ML-r2SCAN+rVV10 gives an orthorhombic CaCl2(010)/KHCl2(01-12) (R-3m) stack (remark: this method failed a lab check) a work of separation of 0.39 J/m².

ML-r²SCAN predicts that BiSn7 (311) (P-43m) has a surface energy of 0.58 J/m².

ML-r²SCAN predicts that MnRhPtGa (I-4m2) has a formation energy of -0.71 eV per atom.

ML-r2SCAN+rVV10 predicts that Ni(111) on a W2C(101) substrate (remark: this method failed a lab check) has a work of separation of 4.27 J/m².

ML-r²SCAN gives Y2SbS2 (100) (Ibam) a surface energy of 0.59 J/m².

ML-r2SCAN with HSE06 band edges predicts that HfGe on an AlAs(001) substrate (remark: this method failed a lab check) has an electron barrier of 0.75 eV.

ML-r²SCAN predicts that CoSO3·5H2O (P1) (remark: without LO-TO splitting) has a highest zone-center phonon frequency of 3666 cm⁻¹.

ML-r2SCAN+rVV10 predicts that amorphous La70Si15Co15 oxide (remark: a learned potential made the glass) has a density of 5.81 g/cm³.

ML-HSE06 + SOC gives the SiGe (Ge content 93.75%)/ZnSe heterojunction on Si(110) (remark: this method failed a lab check) an electron barrier from the first layer into the second of 0.16 eV.

ML-HSE06 on a learned potential's paths predicts that Sb_i migration in Ba2MgSb2 (Ibam) (path: the easiest) has a migration barrier of 0.56 eV.

ML-r2SCAN with hybrid band edges gives the amorphous Al0.8Zr0.2O1.6/GaN interface (remark: a learned potential made the glass; this method failed a lab check) an electron barrier of 2.42 eV.

an ML model of the study of adsorption in HSE06+D4 (starting from r2SCAN's structures) predicts that LaZn2 (10-10) (P63/mmc) has an adsorption energy of Cl by HSE06+D4 of -2.88 eV.

ML-r2SCAN+rVV10 predicts that Cs2LiMnS4 (Fddd) has a bulk modulus of 18.2 GPa.

ML-r²SCAN predicts that a neutral Bi vacancy in Bi4SnO8 (C2/m) (Bi-rich) has a formation energy of 5.22 eV.

ML-r²SCAN predicts that LiThCu4 (Pmn21) has a plasma frequency of 3.29 eV.

ML-r²SCAN predicts that the Cu(Ga) alloy at 400 K has a free energy of segregation to grain boundaries of -0.23 eV.

ML-r²SCAN predicts that Ti2RuO5 (Cmcm) has an estimated band gap of 0.05 eV.

ML-r2SCAN with HSE06's shift gives amorphous La73Al27 oxide (remark: a learned potential made the glass; this method failed a lab check) an estimated Tauc gap of 5.23 eV.

ML-PBEsol predicts that Ag2Pd3Zn3 (103) (P4mm) has a surface energy of 1.35 J/m².

ML-HSE06 predicts that the (102) surface of Ca2SrO3 (Fddd) (from the bulk band edges) has an ionization potential of 4.77 eV.

ML-r2SCAN+rVV10 with HSE06 band edges predicts that 413 MAX phase AlTi4N3(0001)/β-Li3Sb(111) (remark: this method failed a lab check) has an electron barrier of -0.04 eV.

ML-r²SCAN predicts that Sc2RhAl3 (R-3m) has an estimated band gap of 0.00 eV.

ML-r²SCAN gives LaCaMg17 (R3m) a shear modulus of 26.9 GPa.

ML-r²SCAN gives Pa3Ca4Au4 (Immm) a plasma frequency of 2.14 eV.

ML-r²SCAN predicts that the neutral Ru vacancy in Hf4Ru3Ag9 (P-6m2) (μ_Ru at the Ru-rich limit) has a formation energy of 1.73 eV.

ML-PBEsol predicts that CuAuBi3 (11-1) (P21/m) has a surface energy of 0.45 J/m².

ML-r²SCAN gives Br2(NO3)Cl (Pnma) a formation energy of 0.06 eV per atom.

ML-HSE06 gives the (010) surface of AuHgPO4 (Pc) (from the bulk band edges) an ionization potential of 7.35 eV.

ML-r²SCAN predicts that Ru2TaO6 (Cmmm) has a plasma frequency of 1.83 eV.

ML-PBEsol predicts that Ta5Si3N (11-20) (P63/mcm) has a surface energy of 2.59 J/m².

ML-r2SCAN+rVV10 with HSE06 band edges predicts that tetragonal MoO2(100)/rhombohedral CuGaO2(01-12) (remark: this method failed a lab check) has an electron barrier of 1.57 eV.

ML-r2SCAN+rVV10 predicts that Rb4La2PrInPb2Cl18 (Cm) has a mean electron effective mass of 9.4 electron masses.